Estimates, from a fitted model

For each compound: ML-estimated band gap [electron volts]; ML-estimated fusion temperature [K]; ML-estimated total thermal conductivity [W/(m K)]; ML-estimated high-frequency dielectric constant
Cs2MnPbS4: 1.3 1000 0.76 4.7
La4Hg0.56Mn0.44Sb2Se10 (Pbcm): 1.1 1400 0.68 9
LaVTe4: 0.19 1300 2.07 12
Dy2Zr2S2O5: 3.2 2300 3.16 5.1
In1.82Ga0.18HgSe4: 1.4 1100 1.09 7.6
Al0.19In0.81N: 1.6 1800 22.2 6.0
CdYCuTe3: 1.1 1200 1.00 9
Mg0.9Ga0.2P0.1S0.8: 3.1 1600 2.03 5.4
BaGa2Ge0.05Si0.95S6 (P1): 3.7 1300 0.94 5.1
ZrTl2Pb0.7Ba0.3S4: 1.5 1200 0.59 9
Ag2IrO3: 0.59 1200 3.41 10
BaS4Yb2: 2.4 1900 1.43 5.6
RbAg2P: 1.5 970 0.91 6.7
KDySe2 (R-3m): 3.1 1700 2.78 5.1
CaZnMo0.6Cr1.4O8: 2.4 1200 2.23 4.0
Ta2O2.95N0.05: 0.63 2300 5.1 10
Cs2Sn2.7Si0.3Sb2S10: 2.3 870 0.58 5.9
In2AgCuS4 (I-42m): 1.5 1200 2.11 6.7
BaTiGa2O6: 3.5 1700 2.18 4.0
Rb3Ce10C4Br21: 2.3 1100 0.75 3.8
La2CrN4 (Fddd): 1.2 1800 4.20 9
KCdCO3F0.94Cl0.06: 5.2 1200 1.86 2.5
TiN3: 1.7 1200 10.8 10
SnP2: 0.9 930 15.0 14
Al0.04Ga1.96S4Ni: 1.5 1400 5.2 6.6
GdIn3S5.9Se0.1: 1.2 1300 1.00 7.8
AgScSiO4: 4.1 1500 2.10 3.6
MgGeSe4Ag2: 1.9 1100 0.51 6.5
NaCu1.94Ba0.06O2 (Pnma): 2.1 1200 1.94 5.1
GaCu0.92Ag0.08S2: 2.4 1400 3.73 6.4
RbScHgSe3: 2.1 1200 0.68 6.3
CeFO (P4/nmm): 3.1 2300 4.07 3.4